TlZr on amorphous SiO2 was studied in ML-DFT-r2SCAN (remark: a learned potential made the glass; this method failed a lab check), where its effective work function equals 4.0 eV.
Within ML-DFT-r2SCAN, the HfO2–TcTi interface, with 2 interfacial O atoms per nm² (remark: a learned potential made the glass; this method failed a lab check) is found to have an effective work function of 3.9 eV.
the Al2O3–Re3Ga interface was studied in ML-DFT-r2SCAN (remark: a learned potential made the glass; this method failed a lab check), where its effective work function equals 4.2 eV.
Within ML-DFT-r2SCAN, the ZrO2–crystalline Zr3MnC4 interface (remark: a learned potential made the glass; this method failed a lab check) is found to have an effective work function of 4.0 eV.
the ZrO2–MnW interface was studied in ML-DFT-r2SCAN (remark: a learned potential made the glass; this method failed a lab check), where its effective work function equals 4.1 eV.
AlCr on amorphous Al2O3 with 4.5 O/nm² between them was studied in ML-DFT-r2SCAN (remark: a learned potential made the glass; this method failed a lab check), where its effective work function equals 3.9 eV.
Within ML-DFT-r2SCAN, the SiO2–Au3Pb interface (remark: a learned potential made the glass; this method failed a lab check) is found to have an effective work function of 4.1 eV.
Within ML-DFT-r2SCAN, the HfSiO4–Pt3Ir interface (remark: a learned potential made the glass; this method failed a lab check) is found to have an effective work function of 5.4 eV.
the ZrO2–PtCa interface was studied in ML-DFT-r2SCAN (remark: a learned potential made the glass; this method failed a lab check), where its effective work function equals 3.6 eV.
the HfO2–largely disordered CaZr interface, with 7 interfacial O atoms per nm² was studied in ML-DFT-r2SCAN (remark: a learned potential made the glass; this method failed a lab check), where its effective work function equals 3.3 eV.
the HfSiO4–PtRu interface was studied in ML-DFT-r2SCAN (remark: a learned potential made the glass; this method failed a lab check), where its effective work function equals 5.1 eV.
LuOs on amorphous HfO2 was studied in ML-DFT-r2SCAN (remark: a learned potential made the glass; this method failed a lab check), where its effective work function equals 3.4 eV.
the ZrO2–crystalline Sc interface was studied in ML-DFT-r2SCAN (remark: a learned potential made the glass; this method failed a lab check), where its effective work function equals 3.5 eV.
the ZrO2–crystalline Cr3Hf interface, with 2 interfacial O atoms per nm² was studied in ML-DFT-r2SCAN (remark: a learned potential made the glass; this method failed a lab check), where its effective work function equals 3.6 eV.
the ZrO2–crystalline Mo3ZnN4 interface, with 4.5 interfacial O atoms per nm² was studied in ML-DFT-r2SCAN (remark: a learned potential made the glass; this method failed a lab check), where its effective work function equals 4.9 eV.
Rh3Hf on amorphous Al2O3 with 2 O/nm² between them was studied in ML-DFT-r2SCAN (remark: a learned potential made the glass; this method failed a lab check), where its effective work function equals 4.7 eV.